Throughout this document, values are a machine-learned model's estimates of what the named functional would produce, not calculations or measurements. Some random noise has been added.

Q: What is the ML-r2SCAN+rVV10 impurity-modified work of separation for a layer of In(101) on a substrate of FeB-structured TiSi(210) with 2.7 atoms/nm² of Mn sandwiched between them (remark: this method has passed no lab check, and failed one on pairs that react)? A: about 2.0 J m-2.
Density functional theory with ML-DFT-HSE06 puts the binding energy (positive if they attract) (between neutral defects) for Cl replacing O paired with the Pd interstitial in cuprite Cu2O at 1.5 eV.
The table lists the ML-DFT-HSE06 incremental interstitial binding energy for the Li_i defect bound to a vacant site bordered by three Bi in substitutional positions in germanium (remark: all defects neutral) as 1.1 eV.
The value we adopt for the ML-DFT-r2SCAN segregation energy (minimum dopant energy over interface sites minus its energy within the semiconductor) of the Fe interstitial at the interface of Pd on Si(001) (remark: an idealized interface) is -2.02 eV.
System: the a-HfO2/Si(001) interface with interstitial F (remark: an idealized interface; a learned potential made the glass); functional: ML-DFT-r2SCAN; segregation energy (energy change on moving the dopant from inside the semiconductor to its most stable interface site): about -2.4 eV.
What does ML-DFT-HSE06 give for the pairing energy (neutral defects, > 0 is attractive) of a complex of Sc at an interstitial site and substitutional Cl on the P site in zinc-blende InP (F-43m)? 0.0 eV.
The ML-DFT-HSE06 prediction for the E_bind (> 0 is attractive) for neutral defects of a Fe substitutional adjacent to a H substitutional in diamond (C) is 4.77 eV.
The binding energy (positive if they attract) (between neutral defects) obtained with ML-DFT-HSE06 for a pair made of N incorporated on the O sublattice and Na incorporated on the Y sublattice in cubic Y₂O₃ (Ia3̄) is 0.0 eV.
Applied to a pair made of a vanadium dopant on a zinc site and a hafnium dopant on a gallium site in IGZO (P2/m, ordered mixed crystal), ML-DFT-HSE06 gives the E$_{bind}$ (isolated defects minus complex) for neutral defects as about -0.2 eV.
Method: ML-r2SCAN+rVV10; property: impurity-modified work of separation; structure: Pt(001) on monoclinic tungsten trioxide-structured WO3(001) with an amount of H equivalent to 1.08 ML between them (remark: this method failed a lab check: a work of adhesion's change between two substrates); value: 0.4 J m-2.
Within the ML-DFT-r2SCAN approximation, the energy of segregation (dopant at the optimal interface site minus dopant in the semiconductor) for interstitial O in the interfacial region of Nb4N5 (relaxed from COD 1539323)/Si(001) (remark: an idealized interface) takes the value about -0.14 eV.
ML-r2SCAN+rVV10 predicts the relaxed separation energy per unit area for Al3Sc(111)/C40-structured TaSi2(0001) with Cl at 1/3 monolayer coverage between film and substrate (remark: this method has passed no lab check, and failed one on pairs that react) to be about 0.79 J m-2.
